Values estimated by a neural network.

When ScV10FeCo3P4Ru3 [Amm2] is calculated with ML-DFT-r2SCAN, the lowest-energy plasmon is 20.2 eV.

We ran ML-DFT-r2SCAN on TlPt7Si2 [#12] and found that its lowest-energy plasmon is 18.7 eV.

When La2Ni5Ge4 [#69] is calculated with ML-DFT-r2SCAN, the lowest-energy plasmon is 14.5 eV.

When Hf2Ge3 [Pmmn] is calculated with ML-DFT-r2SCAN, the lowest-energy plasmon is 18.4 eV.

When KSr3Ga5Ge5 [#216] is calculated with ML-DFT-r2SCAN, the lowest-energy plasmon is 12.7 eV.

When Cu2AuTe [#59] is calculated with ML-DFT-r2SCAN, the lowest-energy plasmon is 14.2 eV.

When Cr11Fe12C6 [#225] is calculated with ML-DFT-r2SCAN, the lowest-energy plasmon is 12.9 eV.

We ran ML-DFT-r2SCAN on La5V4Ga [#123] and found that its lowest-energy plasmon is 11.5 eV.

We ran ML-DFT-r2SCAN on Zr3Ag2Si4 [#12] and found that its lowest-energy plasmon is 16.8 eV.

When La6ZnIn3P2Au6 [#64] is calculated with ML-DFT-r2SCAN, the lowest-energy plasmon is 12.2 eV.

We ran ML-DFT-r2SCAN on Sr2GaSi [#38] and found that its lowest-energy plasmon is 11.5 eV.

We ran ML-r²SCAN+rVV10 on AuAs3Bi4 [R3m] and found that its lowest-energy plasmon is 14.4 eV.

When La3Zn4O4 [#71] is calculated with ML-DFT-r2SCAN, the lowest-energy plasmon is 9.6 eV.

We ran ML-DFT-r2SCAN on Nb3CoC6 [#47] and found that its lowest-energy plasmon is 19.2 eV.

When CaPd2Sn [Pmmn] is calculated with ML-DFT-r2SCAN, the lowest-energy plasmon is 11.6 eV.

When Y6Ti10Nb3N21 [#227] is calculated with ML-DFT-r2SCAN, the lowest-energy plasmon is 10.2 eV.